Estimates for ideal, clean interfaces

We ran surrogate r2SCAN+rVV10 on NaTl-type LiGa(111) grown on cubic CuCl(100) (remark: this method failed a lab check: work of separation) and found that its work of separation W_sep is 1.2 J m⁻².
We ran surrogate r2SCAN+rVV10 on hexagonal Hf(0001) grown on tetragonal CuAl2(110) and found that its work of separation W_sep is 3.5 J m⁻².
When D88 Ti5Si3(10-10) grown on cementite-type Cr3C(010) is calculated with surrogate r2SCAN+rVV10, the work of separation W_sep is 5.2 J m⁻².
When I4/mcm Ir3Si(101) on P42/mnm RuO2(101) is calculated with surrogate r2SCAN+rVV10, the work of separation W_sep is 2.7 J m⁻².
When Fm-3m Li3Sb(100) on P42/mnm TiO2(100) is calculated with surrogate r2SCAN+rVV10, the work of separation W_sep is 1.3 J m⁻².
When ε-Cu15Si4(100) grown on cubic CaSe(100) is calculated with surrogate r2SCAN+rVV10 (remark: this method failed a lab check: work of separation), the work of separation W_sep is 0.9 J m⁻².
We ran surrogate r2SCAN+rVV10 on orthorhombic ScSi(010) grown on half-Heusler TmNiSb(110) (remark: this method failed a lab check: work of separation) and found that its work of separation W_sep is 2.2 J m⁻².
We ran surrogate r2SCAN+rVV10 on Fd-3m YNi2(111) on Im-3m V(100) and found that its work of separation W_sep is 3.4 J m⁻².
When cubic LaPt2(100) grown on orthorhombic YGe3(010) is calculated with surrogate r2SCAN+rVV10, the work of separation W_sep is 3 J m⁻².
When Imm2 Cu2GeTe3(010) on P4/nmm HfSiS(001) is calculated with surrogate r2SCAN+rVV10, the work of separation W_sep is 0.3 J m⁻².
When hexagonal ScTe(10-13) grown on cubic SrF2(111) is calculated with surrogate r2SCAN+rVV10 (remark: this method failed a lab check: work of separation), the work of separation W_sep is 0.8 J m⁻².
When Pm-3m FeNi3(111) on F-43m GaSb(100) is calculated with surrogate r2SCAN+rVV10 (remark: this method failed a lab check: work of separation), the work of separation W_sep is 2.3 J m⁻².
We ran surrogate r2SCAN+rVV10 on rhombohedral KErS2(0001) grown on rhombohedral RbErO2(0001) and found that its work of separation W_sep is 0.9 J m⁻².
We ran surrogate r2SCAN+rVV10 on hexagonal Ho(0001) grown on CsCl-type NdZn(110) and found that its work of separation W_sep is 2.4 J m⁻².
When P42/nmc HfO2(101) on Cmcm InI(001) is calculated with surrogate r2SCAN+rVV10, the work of separation W_sep is 0.5 J m⁻².
When 413 MAX phase AlTi4N3(0001) grown on hexagonal NbN(10-12) is calculated with surrogate r2SCAN+rVV10, the work of separation W_sep is 4.9 J m⁻².